{"formula": "amorphous Ge17P8Si8Pb67", "xc": "ML-r2SCAN+rVV10", "remark": "a learned potential made the glass", "energy of formation ΔEf [eV/atom]": 0.07}
{"formula": "Ge(110) covered by TaSn₂", "xc": "ML-r2SCAN with HSE06 band edges", "remark": "this method failed a lab check", "Schottky barrier height for electrons [eV]": 0.64}
{"formula": "Fe(C4H4Tl8)(SCTl)2·2H2O", "sg": "P-1", "xc": "ML-HSE06", "ε∞": 6.74}
{"formula": "amorphous Zn0.6Hf0.4O1.4 on GaN", "xc": "ML-r2SCAN with hybrid band edges", "remark": "a learned potential made the glass; this method failed a lab check", "conduction band offset Ec(Zn₀.₆Hf₀.₄O₁.₄) − Ec(GaN) [eV]": 0.65}
{"formula": "silver containing dissolved bismuth at 750 kelvin", "xc": "ML-r²SCAN", "Gibbs energy of GB segregation [eV]": -0.31}
{"formula": "Ca2CoIr3Ge4", "sg": "Pm", "xc": "ML-r²SCAN", "bare plasma frequency ωpl [eV]": 3.07}
{"formula": "crystalline V3Lu on amorphous Al2O3", "xc": "ML-r²SCAN", "remark": "a learned potential made the glass; this method failed a lab check", "effective work function (EWF) [eV]": 3.37}
{"formula": "rock-salt HoP(110) surface", "xc": "ML-r2SCAN+rVV10", "E_surf [J/m2]": 1.62}
{"formula": "Ca4Y2Mn3Al9", "sg": "C2/m", "case": "(112) surface", "xc": "ML-r²SCAN", "E_surf [J/m2]": 1.16}
{"formula": "PKU-5 (Al4B6O15)", "case": "Ni on Al's site", "xc": "ML-HSE06", "remark": "further charges may be stable", "(0/−) defect level above the top of the valence band [eV]": 1.83}
{"formula": "Ca₂Ti₄Al₃N₃", "sg": "No. 15", "xc": "ML-r²SCAN", "bare plasma frequency ωpl [eV]": 2.32}
{"formula": "Ag6AuS2F9", "sg": "Cm", "case": "(001) surface", "xc": "an ML model of the study of adsorption in HSE06+D4 (starting from r2SCAN's structures)", "energy of adsorption of sulfur from D4-corrected HSE06 [eV]": 0.68}
{"formula": "P₀.₈Al₀.₁B₀.₁O₁.₁₉₈N₀.₇₃₄ glass", "xc": "ML-r2SCAN+rVV10", "remark": "a learned potential made the glass", "modulus of elasticity in tension [GPa]": 103}
{"formula": "SnSe", "sg": "No. 31", "xc": "ML-r2SCAN and r2SCAN+rVV10", "ε∞": 16.1}
{"formula": "a-SiO₂/(Cs,Ca)Ox/a-HfO₂ (Cs:Ca = 50:50 in the interlayer)", "xc": "ML-r²SCAN", "remark": "a learned potential made the glass; this method failed a lab check; the HfO2 is largely crystalline", "ΔVth [V]": -1.612}
{"formula": "orthorhombic PrScO₃(100)/cubic BaSnO₃(110) interface, fit 2", "xc": "ML-r2SCAN+rVV10 with HSE06 band edges", "remark": "4f levels left out", "valence band offset Ev(PrScO₃) − Ev(BaSnO₃) [eV]": 0.26}
{"formula": "O-terminated diamond(110) covered by Os", "xc": "ML-r²SCAN", "areal energy density of the interface [J/m2]": 3.22}
{"formula": "Pd₃P₄S₂", "sg": "No. 61", "xc": "ML-r2SCAN and r2SCAN+rVV10", "ε∞": 13.5}
{"formula": "(SiO₂)₀.₆₉₄(BaO)₀.₂₆₉(La₂O₃)₀.₀₃₆ glass", "xc": "ML-r²SCAN", "remark": "a learned potential made the glass", "static relative permittivity εr": 8.5}
{"formula": "ZnCdSO", "sg": "No. 9", "xc": "ML-r2SCAN+rVV10", "remark": "without LO-TO splitting", "maximum zone-center phonon frequency (no LO-TO splitting) [cm-1]": 486}
{"formula": "amorphous Hf51La49 oxide", "xc": "ML-r2SCAN with HSE06's shift", "remark": "a learned potential made the glass; this method failed a lab check", "predicted Tauc optical gap [eV]": 5.40}
{"formula": "Y₂Mo₄O₁₅", "sg": "No. 14", "case": "N dopant on an O site", "xc": "ML-HSE06", "remark": "further charges may be stable", "(+/0) defect level above the top of the valence band [eV]": 1.89}
{"formula": "LaZnAl₁₁O₁₉(0001) surface", "sg": "No. 186", "xc": "ML-r2SCAN+rVV10", "E_vac − E_VBM [eV]": 5.81}
{"formula": "Pr₂ScNbO₇", "sg": "No. 74", "case": "temp. 300 K", "xc": "ML-r²SCAN", "phonon thermal conductivity of the isotopically pure crystal [W/m-K]": 1.98}